Output of a DFT surrogate (not simulated directly):

[ML-r²SCAN] Ca₂(CN₂)F₂ [P3̄m1, no. 164] (remark: without LO-TO splitting): top optical phonon = 2166 cm-1
[ML-r2SCAN+rVV10] Na4Ge2Te5 [P-1], (100) surface: surface energy = 0.29 J/m2
[ML-r2SCAN+rVV10] LuBi₃O₄Cl₄ [Amm2, no. 38]: mean electron mass = 0.42 m_e
[ML-r²SCAN] La8Co2Rh3 [C2/m]: bulk modulus = 36.3 GPa
[ML-r²SCAN] KRbSrTaO₄F [P2₁/c, no. 14]: predicted band gap = 4.61 eV
[ML-r²SCAN] Ti [P6₃/mmc, no. 194], dilute limit of Ge doping: heat of solution from its element = -1.35 eV
[ML-r2SCAN+rVV10 with HSE06 band edges] TbPO₄(100) [I4₁/amd] on an YOF(0001) [R3̄m] substrate (remark: 4f levels left out): valence offset (film less substrate) = -0.67 eV
[ML-r2SCAN and r2SCAN+rVV10] AgGaGeS4 [P1]: electronic permittivity = 5.79
[ML-r²SCAN] LiMnTe2 [Pbcn]: shear modulus = 16.5 GPa
[ML-r²SCAN] (1 1̄ 0) TiRu₃O₆ surface [P1̄, no. 2]: work function = 4.85 eV
[ML-r2SCAN with hybrid band edges] Al₂Zn₂O₅/Si₃Ge insulator-semiconductor interface (remark: a learned potential made the glass; this method failed a lab check): electron barrier = 0.55 eV
[an ML model of a learned potential] amorphous S₄₄Sb₁₄Se₁₀Ti₃₂: density = 4.05 g/cm³
[ML-r2SCAN+U] Pr4MgNi2O8 [P21]: mean electron mass = 2.27 m_e
[ML-r²SCAN] LaRh₂OsP [P4/nmm, no. 129]: shear modulus = 70 GPa
[ML-r²SCAN] (101̄0) Ti₆OsIr surface [P3̄m1, no. 164]: work function = 3.47 eV
[an ML model of a dielectric-dependent hybrid with spin–orbit coupling] BaTiO₃/LaScO₃ heterojunction, (001) orientation, at the in-plane lattice constant of AgSbO₃ (remark: this method failed a lab check): electron barrier from the first layer into the second = 2.81 eV
[ML-r²SCAN] rhodium containing dissolved hydrogen at 850 kelvin: free energy of segregation to grain boundaries = -0.36 eV
[ML-r2SCAN+rVV10] amorphous Sn₀.₈₂Ga₀.₁₅Zn₀.₀₃O₁.₈₉₅ (remark: a learned potential made the glass): Young's modulus = 129 GPa
[ML-r2SCAN+rVV10] Rh(001) on YB2(10−11) (aluminium diboride structure) (remark: this method failed a lab check): work of separation = 4.45 J/m²
[ML-r²SCAN] Tc in Ni at 550 K: free energy of segregation to grain boundaries = -0.22 eV
[ML-r²SCAN] HfMg₂Cu₈Ge₂PbO₁₇ [P1̄, no. 2]: hole mass = 5.5 m_e
[ML-r²SCAN] CsRbGeF5 [Fm-3m]: mean electron mass = 1.87 m_e
[ML-r2SCAN+U] Gd₂ZnTiO₆ [R3m, no. 160] (remark: without LO-TO splitting): top optical phonon = 724 cm-1
[ML-r²SCAN] Fe₃Au₈ [C2/c, no. 15]: energy of formation = 0.06 eV/atom